Learned estimates of DFT results

ML-r2SCAN meta-GGA predicts that HgZnS2 (Pmn21) has a maximum thickness-mode electromechanical coupling coefficient k_t² of 1.59 %.

ML-r2SCAN meta-GGA gives Ag5VSb2Te2S6 (Cmm2, No. 35) a maximum thickness-mode electromechanical coupling coefficient k_t² of 1.94 %.

ML-r2SCAN+U and HSE06 predicts that VP2Te7 (Fdd2) has a maximum thickness-mode electromechanical coupling coefficient k_t² of 1.05 %.

ML-r2SCAN+rVV10 and r2SCAN gives K2Rb2Zn3Se3 (Fdd2) a maximum thickness-mode electromechanical coupling coefficient k_t² of 1.22 %.